MgCdSi2P4 (I-4), interstitial H by an ML model of the study of a defect (r²SCAN, against HSE06's band edges) (remark: further charges may be stable) → defect's formation energy in mid-gap, under the growth that favours it 1.4 eV
rhombohedral CsRhO₂ (No. 166), vacant O site (Va(O)), Δμ at the growth limit of lowest defect ΔHf by ML-r²SCAN with HSE06 band edges (remark: further charges may be stable) → formation energy with Fermi level in mid gap 1.8 eV
tetragonal Si₂BAs (No. 122), N interstitial defect (Nᵢ) by an ML model of the study of a defect (r²SCAN, against HSE06's band edges) (remark: further charges may be stable) → defect's formation energy in mid-gap, under the growth that favours it 4.0 eV
Cd2GeSiP4 (I-4), O on Cd's site, in the growth that favours it most by ML-r²SCAN with HSE06 band edges (remark: further charges may be stable) → formation energy with Fermi level in mid gap 2.7 eV
monoclinic Sb₂OSeS (No. 12), Sb self-interstitial (Sbᵢ), Δμ at the growth limit of lowest defect ΔHf by ML-r²SCAN with HSE06 band edges (remark: further charges may be stable) → formation energy with Fermi level in mid gap 1.8 eV
tetragonal Zn₃SiO₅ (No. 129), La-on-Zn substitution (La(Zn)), Δμ at the growth limit of lowest defect ΔHf by ML-r²SCAN with HSE06 band edges (remark: further charges may be stable) → formation energy with Fermi level in mid gap 0.8 eV
orthorhombic Li₂BeS₂ (No. 72), La-on-Li substitution (La(Li)), Δμ at the growth limit of lowest defect ΔHf by ML-r²SCAN+rVV10 with HSE06 band edges (remark: further charges may be stable) → formation energy with Fermi level in mid gap 2.6 eV
Ge4SeO3 (P-1), C on Ge's site by an ML model of the study of a defect (r²SCAN+rVV10, against HSE06's band edges) (remark: further charges may be stable) → defect's formation energy in mid-gap, under the growth that favours it 2.6 eV
cubic Cs₄SnO₄ (No. 218), Ca-on-Cs substitution (Ca(Cs)) by an ML model of the study of a defect (r²SCAN, against HSE06's band edges, with one trapped carrier's self-interaction removed) (remark: further charges may be stable) → defect's formation energy in mid-gap, under the growth that favours it 0.3 eV
monoclinic K₄(H₂P₂O₇)₂·H₂O (No. 15), F-on-O substitution (F(O)), Δμ at the growth limit of lowest defect ΔHf by ML-r²SCAN with HSE06 band edges (remark: further charges may be stable) → formation energy with Fermi level in mid gap 1.0 eV
tetragonal thorium nitride iodide (No. 129), vacant I site (Va(I)), Δμ at the growth limit of lowest defect ΔHf by ML-r²SCAN+rVV10 with HSE06 band edges (remark: further charges may be stable) → formation energy with Fermi level in mid gap 0.1 eV
hexagonal indium nitride (No. 186), Au interstitial defect (Auᵢ) by an ML model of the study of a defect (r²SCAN, against HSE06's band edges) (remark: further charges may be stable) → defect's formation energy in mid-gap, under the growth that favours it 3.4 eV
orthorhombic PbCaO₂ (No. 62), Cl-on-O substitution (Cl(O)), Δμ at the growth limit of lowest defect ΔHf by ML-r²SCAN with HSE06 band edges (remark: further charges may be stable) → formation energy with Fermi level in mid gap 1.2 eV
α-bismuth tetratitanate, F-on-O substitution (F(O)), Δμ at the growth limit of lowest defect ΔHf by ML-r²SCAN with HSE06 band edges (remark: further charges may be stable) → formation energy with Fermi level in mid gap -0.6 eV
tetragonal BaGe₂P₂ (No. 105), vacant P site (Va(P)), Δμ at the growth limit of lowest defect ΔHf by ML-r²SCAN with HSE06 band edges (remark: further charges may be stable) → formation energy with Fermi level in mid gap 1.4 eV
cubic strontium oxide (No. 225), Sr self-interstitial (Srᵢ), Δμ at the growth limit of lowest defect ΔHf by ML-r²SCAN with HSE06 band edges (remark: further charges may be stable) → formation energy with Fermi level in mid gap 3.8 eV